KNa2BiO3 (Pmmn) by ML-DFT (r2SCAN) → E_coh 3.47 eV/atom
PtTe2Cl6 (P-1) by ML-r2SCAN+rVV10 → E_coh 2.72 eV/atom
MnCoNiGa (P4/nmm) by ML-DFT (r2SCAN) → E_coh 4.20 eV/atom
CuMnHfSe4 (Imma) by ML-DFT (r2SCAN) → E_coh 4.34 eV/atom
Co8SnPb3Br24 (P312) by ML-r2SCAN+rVV10 → E_coh 3.10 eV/atom
Ba6Y2PtMo3O18 (P3m1) by ML-DFT (r2SCAN) → E_coh 5.98 eV/atom
Fe6In (P4/nmm) by ML-DFT (r2SCAN) → E_coh 4.27 eV/atom
In2PtIr (Cmmm) by ML-DFT (r2SCAN) → E_coh 4.77 eV/atom
LiY2SbO6 (R3) by ML-DFT (r2SCAN) → E_coh 5.80 eV/atom
CePtIn (P-62m) by ML-DFT (r2SCAN) → E_coh 5.04 eV/atom
Sr3Cr3OsRh2O12 (Pnma) by ML-DFT (r2SCAN) → E_coh 5.48 eV/atom
BaLaZnSb2 (I-4m2) by ML-r2SCAN+rVV10 → E_coh 3.76 eV/atom
Nb2Si (P21/m) by ML-DFT (r2SCAN) → E_coh 6.47 eV/atom
BaCa12In5Pt2 (Immm) by ML-r2SCAN+rVV10 → E_coh 3.23 eV/atom
ScAgSe2S2 (P-3m1) by ML-DFT (r2SCAN) → E_coh 3.86 eV/atom
Ca15Ag12Ge8 (R-3) by ML-r2SCAN+rVV10 → E_coh 3.45 eV/atom